Task: estimate the ML-r²SCAN with HSE06 band edges result for an aluminum-on-phosphorus antisite ($\mathrm{Al_{P}}$) in Al$_{27}$AsP$_{26}$ (#216) (in the growth that favours it most) (remark: further charges may be stable).
Answer: defect formation energy at mid-gap 3.26 eV

Task: estimate the ML-r²SCAN+rVV10 result for the Sn (100)–CaF$_{2}$ (110) (fluorite type) interface (remark: this method failed a lab check).
Answer: separation work 0.33 J/m²

Q: What does ML-DFT-r2SCAN give for the (010) surface of TaRh6Ga5 (Cmmm)?
A: The electron work function is 4.73 eV.

Task: estimate the ML-r²SCAN+rVV10 result for a-W–As–Te–Se (35 at.% W, 17 at.% As, 32 at.% Te and 16 at.% Se) (remark: a learned potential made the glass).
Answer: Young's modulus E 46.2 GPa

Task: estimate the ML-DFT-r2SCAN result for La$_{2}$GdCl$_{3}$O$_{3}$ (#129).
Answer: static ε$_{r}$ 17.1

Q: What does ML-r²SCAN+rVV10 give for a-AlHfSiO$_{x}$ (Al:Hf:Si = 49:26:25) (remark: a learned potential made the glass)?
A: The Young's modulus E is 123 GPa.

Q: What does ML-DFT-r2SCAN give for Y$_{2}$Ni$_{3}$As$_{4}$ (#64)?
A: The E$_{form}$ is -0.86 eV/atom.

Task: estimate the ML-r²SCAN with HSE06 band edges result for interstitial V in CaV2O6 (C2) (in the growth that favours it most) (remark: further charges may be stable).
Answer: defect formation energy at mid-gap 1.20 eV

Q: What does ML-DFT-r2SCAN give for the (001) surface of kotoite-type Mg$_{3}$(BO$_{3}$)$_{2}$ (from the bulk band edges)?
A: The ionisation energy is 6.73 eV.

Task: estimate the ML-r²SCAN with HSE06's shift result for a-Ta–Sb–Se (6 at.% Ta, 34 at.% Sb and 60 at.% Se) (remark: a learned potential made the glass; this method failed a lab check).
Answer: estimated Tauc optical gap 1.37 eV

Q: What does ML-DFT-r2SCAN give for the (10$\bar{1}$) surface of Li$_{2}$MnSnS$_{4}$ (#7)?
A: The surface energy is 0.45 J/m².

Task: estimate the ML-DFT-r2SCAN result for Ba$_{4}$ZrAl$_{2}$SiO$_{11}$ (#4).
Answer: m$_{h}$* 7.5 m0

Task: estimate the ML-r²SCAN+rVV10 result for BAs (110) [F$\bar{4}$3m] on top of GaP (100) [F$\bar{4}$3m] (remark: this method failed a lab check).
Answer: ideal work of separation (W$_{sep}$) 1.53 J/m²

Q: What does ML-r²SCAN+rVV10 give for a Rh (111) contact to ML GaTe?
A: The energy per unit area to separate the interface into unrelaxed slabs is 1.46 J/m².

Task: estimate the ML model of the study of adsorption in HSE06 (starting from r²SCAN's structures) result for the (001) surface of Na$_{14}$ScBiO$_{24}$ (#1).
Answer: hydrogen adsorption energy calculated with the HSE06 hybrid functional -1.19 eV

Q: What does ML-r²SCAN+rVV10 give for P4/mbm Mo3B2(100) on Fm-3m CaF2(111) (remark: this method failed a lab check)?
A: The ideal work of separation (W$_{sep}$) is 0.87 J/m².

Task: estimate the ML-DFT-r2SCAN result for amorphous Zr56Hf38La6 oxide (remark: a learned potential made the glass).
Answer: static dielectric constant ε$_{0}$ 22.3

Task: estimate the ML-r²SCAN+rVV10 result for a-Ge–As–Se (22 at.% Ge, 54 at.% As and 24 at.% Se) (remark: a learned potential made the glass).
Answer: energy of formation 0.02 eV/atom

Task: estimate the ML-r²SCAN+rVV10 with HSE06 band edges result for In (101) [I4/mmm] on NaMgAs (001) [P4/nmm] (remark: this method failed a lab check).
Answer: Schottky barrier height for electrons 0.76 eV

Q: What does ML-DFT-r2SCAN give for Ti–Nb–B metallic glass (89 at.% Ti, 5 at.% Nb and 6 at.% B) (remark: a learned potential made the glass; the modulus is about 15% above a fully relaxed glass's)?
A: The Young's modulus E is 93 GPa.

Q: What does an ML model of a dielectric-dependent hybrid with spin–orbit coupling give for KTa0.25Nb0.75O3/Ca0.5Pb0.5Zr0.5Sn0.5O3 on Ba0.5Pb0.5ZrO3(001) (remark: this method failed a lab check)?
A: The CBO (second layer − the first layer) is 2.03 eV.

Q: What does ML-DD-RSH-CAM give for fluorine substituting for sulfur ($\mathrm{F_{S}}$) in Ca$_{2}$Cu$_{2}$HfS$_{5}$ (#12) (remark: further charges may be stable)?
A: The acceptor level (0/-) above E$_{v}$ is 1.85 eV.

Task: estimate the ML-r²SCAN+U result for Zn$_{2}$VO$_{4}$ (#74).
Answer: m$_{h}$* 4.4 m0

Q: What does ML-DFT-r2SCAN give for NiAl$_{2}$S$_{4}$ (#8)?
A: The CBM effective mass is 2.67 m0.

Q: What does ML-DFT-r2SCAN give for Ti2AlAg15Ir (R3)?
A: The shear modulus is 32.8 GPa.

Task: estimate the ML-HSE06 on a learned potential's paths result for interstitial fluorine ($\mathrm{F_{i}}$) diffusion in Ag$_{2}$PtF$_{4}$ (#123) (ion charge: -1, path: the easiest).
Answer: migration barrier 0.38 eV

Task: estimate the ML-r²SCAN+rVV10 with HSE06 band edges result for I4/mcm TiSb2(101) on P63/mmc WS2(0001) (remark: this method failed a lab check).
Answer: Schottky barrier height for electrons 0.51 eV

Q: What does ML-r²SCAN+rVV10 with HSE06 band edges give for a TaC (100) contact to ML MoSe$_{2}$ (remark: this method failed a lab check)?
A: The Schottky barrier height for electrons is 0.30 eV.

Q: What does ML-r²SCAN+rVV10 give for a-Ga–As–S (35 at.% Ga, 15 at.% As and 50 at.% S) (remark: a learned potential made the glass)?
A: The Young's modulus E is 42.2 GPa.

Q: What does ML-DFT-r2SCAN give for Mg$_{2}$TaGe$_{7}$O$_{46}$ (#9)?
A: The E$_{form}$ is -0.93 eV/atom.

Task: estimate the ML-DFT-r2SCAN result for V3Sn on O-terminated diamond(111).
Answer: γ$_{int}$ -5.17 J/m²

Task: estimate the ML-DFT-r2SCAN result for Gd$_{2}$Mo$_{3}$O$_{12}$ (#230).
Answer: static ε$_{r}$ 7.7